Estimates for ideal, clean interfaces

We ran ML-estimated r2SCAN+rVV10 on the Al(111)/Rh(100) interface and found that its work of separation per unit area is 5.3 J/m2.
We ran ML-estimated r2SCAN+rVV10 on the Au(111)/hexagonal ZnS(0001)A interface (remark: this method failed a lab check: work of separation) and found that its work of separation per unit area is 1.1 J/m2.
When the tetragonal ZrO2(001)/XeIF7(001) interface is calculated with ML-estimated r2SCAN+rVV10, the work of separation per unit area is 0.3 J/m2.
When the Zr5Ge3(10-10)/ScAl3(110) interface is calculated with ML-estimated r2SCAN+rVV10, the work of separation per unit area is 3.1 J/m2.
When P42/nmc HfO2(001) on I-42m Cu2ZnGeS4(001) is calculated with ML-estimated r2SCAN+rVV10, the work of separation per unit area is 0.9 J/m2.
When the DyH2(111)/Os(10-11) interface is calculated with ML-estimated r2SCAN+rVV10, the work of separation per unit area is 3.5 J/m2.
We ran ML-estimated r2SCAN+rVV10 on the CoPt(101)/Er(0001) interface and found that its work of separation per unit area is 4.2 J/m2.
When Fd-3m TiW(110) [bcc (110)] on Imma BaAg2(011) is calculated with ML-estimated r2SCAN+rVV10, the work of separation per unit area is 1.9 J/m2.